VNi2 on Si(111), with segregated Ga; ML-r2SCAN with HSE06 band edges (remark: this method failed a lab check); p-SBH: 0.51 eV
Sc contact to ZnO(0001); ML-r2SCAN with HSE06 band edges (remark: this method failed a lab check); p-SBH: 2.74 eV
Ta2C on c-BN(110); ML-r2SCAN with HSE06 band edges (remark: this method failed a lab check); p-SBH: 2.74 eV
CuAl contact to CdS(0001); ML-r2SCAN with HSE06 band edges (remark: this method failed a lab check); p-SBH: 2.23 eV
TiGa3 contact to AlGaN2(10-10); ML-r2SCAN with HSE06 band edges (remark: this method failed a lab check); p-SBH: 2.78 eV
Pt3In contact to α-Ga2O3(0001); ML-r2SCAN with HSE06 band edges (remark: this method failed a lab check); p-SBH: 2.97 eV
MnSi on GaN(000-1); ML-r2SCAN with HSE06 band edges (remark: this method failed a lab check); p-SBH: 2.79 eV
ScAl3 on H-terminated diamond(001); ML-r2SCAN with HSE06 band edges (remark: this method failed a lab check); p-SBH: 0.61 eV
WIr3 contact to Si(111), with In segregated at the interface; ML-r2SCAN with HSE06 band edges (remark: this method failed a lab check); p-SBH: 0.46 eV
Sr5Si3 on O-terminated diamond(111); ML-r2SCAN with HSE06 band edges (remark: this method failed a lab check); p-SBH: 1.50 eV
Er5Si3 contact to Si(111), with P segregated at the interface; ML-r2SCAN with HSE06 band edges (remark: this method failed a lab check; 4f levels left out); p-SBH: 0.82 eV
Ni2B on InP(001); ML-r2SCAN with HSE06 band edges (remark: this method failed a lab check); p-SBH: 0.96 eV